| Crystal | Space group | Method | Real part of the dielectric function at 633 nm |
|---|---|---|---|
| FeGaZn | P4/nmm, #129 | ML-r²SCAN | 3.0 |
| AuCu₅Zn₂ | Pbam, #55 | ML-r²SCAN | -13.2 |
| BiV2Rh | F-43m | ML-r²SCAN | 10.6 |
| Ba₃Co₄Ge₈Sc | Cmcm, #63 | ML-r²SCAN | 2.9 |
| Ag₂Ho₅Se | I4/mcm, #140 | ML-r²SCAN | -5.4 |
| Sm2MnZnC | I4/mmm | ML-r²SCAN | 3.3 |
| C₃CaIn₆NiZn₂ | C2/m, #12 | ML-r²SCAN | -6.2 |
| AlNb₆Sb | Pm3̄, #200 | ML-r²SCAN | 0.6 |